Estimated by a model fitted to DFT

Calculations on a film of MoO₂(001) [P4₂/mnm] on VNi₃(001) [I4/mmm] with ML-estimated r2SCAN+rVV10 yield a work of separation of 3.91 J/m2.
With ML-estimated r2SCAN+rVV10, we obtain for Fm-3m SrCl2(111) on Fm-3m Na2O(111) a work of separation of 0.2 J/m2.
Calculations on R-3m PtCoO2(0001) on Fm-3m DyH2(111) with ML-estimated r2SCAN+rVV10 yield a work of separation of 5.04 J/m2.
Calculations on a film of Sb(0001) [R3̄m] on RuO₂(110) [P4₂/mnm] with ML-estimated r2SCAN+rVV10 yield a work of separation of 0.97 J/m2.
With ML-estimated r2SCAN+rVV10, we obtain for a film of Fe₃Al₂Si₄(001) [Cmcm] on Li(100) [Im3̄m] a work of separation of 2.3 J/m2.
Calculations on a film of NbPd₃(101) [I4/mmm] on Si₃N₄(101̄0) [P6₃/m] with ML-estimated r2SCAN+rVV10 (remark: this method failed a lab check: work of separation) yield a work of separation of 3.5 J/m2.
Calculations on a film of HoTl(111) [Pm3̄m] on Cr₂AlC(0001) [P6₃/mmc] with ML-estimated r2SCAN+rVV10 yield a work of separation of 3.15 J/m2.
Calculations on P-6m2 InSe(0001) on I4/mmm Ca4Bi2O(001) with ML-estimated r2SCAN+rVV10 yield a work of separation of 0.38 J/m2.